# A fitted model's guesses for real and hypothetical materials (not simulated directly)

| Crystal | Space group | Case | Theory | Remark | E(0/−1) - E_VBM [eV] |
|---|---|---|---|---|---|
| RbCoTiS₃ | P2₁/m | antisite Rb on the S sublattice | ML-r2SCAN+rVV10 with HSE06 band edges | further charges may be stable | 0.90 |
| ScOCl | Pmmn | Al on Sc's site | ML-r2SCAN+rVV10 with HSE06 band edges | further charges may be stable | 5.64 |
| Cu₂SiTe₃ | Cc | H in an interstitial position | ML-DD-RSH-CAM | further charges may be stable | 0.13 |
| SrGa₂SnP₄ | I4̄2m | substitutional Co impurity at the Sn site | ML-r2SCAN with HSE06 band edges | further charges may be stable | 0.37 |